Estimates only: a machine-learned model predicted what each named method would give, and no value below is a calculation or measurement. Some random noise has been added.

Within the ML-predicted HSE06 approximation, the pair binding energy for substitutional Re on the In site and one Be atom in place of a host In atom on neighbouring sites in In0.5Ga0.5As, with In and Ga in alternate (001) planes (the real alloy is mostly random) (remark: all defects neutral) takes the value 0.2 eV.
The binding energy (cost of moving the two defects far apart, all species neutral) for In0.5Ga0.5As, with In and Ga in alternate (001) planes (the real alloy is mostly random) with substitutional Au on the In site sitting right next to one Te atom in place of a host As atom, according to ML-predicted HSE06, is 0.9 eV.
If ML-predicted HSE06 is used for Mn on the C sublattice and the La-on-C substitution in adjacent positions in the C (Fd-3m) lattice, the resulting pair binding energy (energy of the isolated neutral defects minus that of the neutral pair) is 3.7 eV.
For interstitial Sc and substitutional W on the La site on neighbouring sites in La2O3 (P-3m1) (remark: all defects neutral), the ML-predicted HSE06 binding energy is 1.9 eV.
Turning to a vacancy on the As sublattice and Se on the As sublattice on neighbouring sites in zinc-blende GaAs, the ML-predicted HSE06 neutral-pair binding energy amounts to 0.8 eV.
[ML-predicted HSE06] The neutral complex binding energy for the 1NN complex of the Y_B substitutional defect with the S-on-As substitution in zinc-blende BAs is 1.72 eV.
Property: pair binding strength (energy by which the neutral pair lies below its separate neutral constituents); system: the Ag_i defect adjacent to one C atom in an interstitial position in θ-Al2O3; ML-predicted HSE06 value: about 3.35 eV.
